ML-DFT (r2SCAN) gives RbLa(NH2)4 in C2/c a hole effective mass m_h* of 5 mₑ.